Compound & Space group & Method & Remark & Result \\
\hline
In$_{0.5625}$Ga$_{0.4375}$As–Hg$_{0.3125}$Cd$_{0.6875}$S$_{0.375}$Se$_{0.625}$ heterointerface (substrate: InAs(001)) & - & ML-HSE06 + spin-orbit coupling & this method failed a lab check & barrier height for holes going from In$_{0.5625}$Ga$_{0.4375}$As to Hg$_{0.3125}$Cd$_{0.6875}$S$_{0.375}$Se$_{0.625}$ 0.73 eV \\
SrCoN(001) surface & P2/m & ML-PBEsol & - & electron work function 2.06 eV \\
Na$_2$Li$_2$Cu$_6$Hg$_2$As$_4$S$_{13}$(100) surface & I222 & ML-r²SCAN & - & ionisation energy 5.03 eV \\
amorphous Nb72Bi21Cu7 oxide & - & ML-r²SCAN+rVV10 & a learned potential made the glass & per-atom formation energy -2.55 eV atom⁻¹ \\